Surrogate-model predictions

We ran ML-predicted HSE06 on substitutional Nb on the Al sublattice next to an O interstitial in α-Al2O3 (remark: shallow levels aren't counted) and found that its E(+2/0) − E_VBM is 2.81 eV. When iron migration by the vacancy mechanism in ZrO2 (space group P42/nmc) (tetragonal, on Zr's site, paired with a vacancy of Zr, charge 0) is calculated with ML-estimated r2SCAN, the rate-limiting migration barrier is 3.36 eV.